Estimated by a model fitted to DFT

ML-predicted r2SCAN predicts that As atom at an interstitial site in the +3 charge state in Al2O3 (space group C2/m) (θ-phase) has a diffusion barrier of 1.09 eV.

ML-r2SCAN gives Co in interstitial configuration in charge state +1 in ZrO2 (space group P21/c) (monoclinic) a migration energy of 2.88 eV.

ML-estimated HSE06 predicts that Hf on the Ge site paired with a Ge vacancy in charge state -2 in Ge (diamond-cubic) has a migration energy of 1.65 eV.

ML-estimated r2SCAN gives vacancy-mediated As_Zn (V_Zn partner) [-1] in ZnS (space group F-43m) (zinc-blende) a migration barrier of 1.8 eV.